Surrogate-model predictions for known or invented materials (not simulated directly).

crystal; symmetry; case; method; remark; result
Fm-3m Ni(110) on R-3 ZnTiO3(10-14); -; -; ML-r²SCAN+rVV10; this method failed a lab check; work of interfacial separation 1.8 J/m²
Al (100) contact to single-layer SnSe₂; -; -; ML-r²SCAN+rVV10; -; ideal work of separation (unrelaxed) 5.9 J/m²
Pt (111) contact to single-layer PbI₂; -; -; ML-r²SCAN+rVV10 with HSE06 band edges; this method failed a lab check; Φ_Bn 0.6 eV
GaO₂; #191; Va_{O}⁰, O-rich regime; ML-DFT (r2SCAN); -; formation enthalpy 0.0 eV
BaIn₃Ge; #107; -; ML-DFT (r2SCAN); -; intraband plasma frequency 4.3 eV
LiYZr₂As₄; #63; -; ML-hybrid DFT (HSE06); -; estimated VBM–CBM gap 0.0 eV
CuPd (110) bonded to V-terminated V₂AlC (0001); -; -; ML-r²SCAN+rVV10; this method failed a lab check; work of separation (WoS) 4.9 J/m²
Nb3Te4 on β-Ga2O3(100); -; -; ML-r²SCAN with HSE06 band edges; this method failed a lab check; Φ_Bn 0.6 eV
Na₃ErCl₆; #14; -; ML-r²SCAN+rVV10; -; E_f -2.4 eV per atom
K₂NpI₄H₂; #125; -; ML-hybrid DFT (HSE06); -; estimated VBM–CBM gap 2.7 eV
TaTiNbSi12Ir16; Immm; -; ML-DFT (r2SCAN); -; shear modulus μ 119 GPa
InGaAs (In fraction 0.0625)/AlGaP (Al fraction 0.625) grown on Al₀.₇₅Ga₀.₂₅P(001); -; -; ML-HSE06 + SOC; this method failed a lab check; band offset VBM(In₀.₀₆₂₅Ga₀.₉₃₇₅As) − VBM(Al₀.₆₂₅Ga₀.₃₇₅P) 1.1 eV
In0.5Ga0.5As/In0.25Al0.75As0.8125Sb0.1875 on InP0.8125Sb0.1875(001); -; -; ML-HSE06 + SOC; this method failed a lab check; band offset CBM(In₀.₂₅Al₀.₇₅As₀.₈₁₂₅Sb₀.₁₈₇₅) − CBM(In₀.₅Ga₀.₅As) 0.9 eV
KNbO3/LaAl0.5Lu0.5O3 on LaScO3(001); -; -; an ML model of a dielectric-dependent hybrid + SOC; this method failed a lab check; band offset VBM(KNbO₃) − VBM(LaAl₀.₅Lu₀.₅O₃) 0.0 eV
Hg2AsI; Pmma; -; ML-HSE06+D3; -; estimated VBM–CBM gap 1.1 eV
La₄Sb₃; #220; -; ML-DFT (r2SCAN); -; estimated VBM–CBM gap 0.0 eV